| Compound | Symmetry | Theory | Average sound speed v_avg [km/s] |
|---|---|---|---|
| Ag6Zn6Sn intermetallic | Immm | ML-r²SCAN | 2.1 |
| Ti15Ga4C6S3N4 | Pmm2 | ML-r²SCAN | 5.6 |
| ZnTa3Co2 | Fmm2 | ML-r²SCAN | 2.8 |
| SnAl2 | I41/amd | ML-r²SCAN | 2.3 |
| La2MoPt4Au3 intermetallic | P4/nmm | ML-r²SCAN | 1.8 |
| Y4Mn3Sb4Se | I4/mmm | ML-r2SCAN+rVV10 | 2.9 |
| strontium rhodium silicide Sr3Rh2Si4 | C2/m | ML-r²SCAN | 3.1 |
| holmium rhodium silicide HoRh2Si2 | I4/mmm | ML-r²SCAN | 3.7 |
| Ni3Ga2 intermetallic | R-3m | ML-r²SCAN | 2.9 |
| BaPt3(P2O7)2 | P21/c | ML-r2SCAN+U | 2.6 |
| Mg4NiCu intermetallic | P4/mcc | ML-r²SCAN | 3.3 |
| calcium thorium fluoride CaThF6 | R-3 | ML-r²SCAN | 2.3 |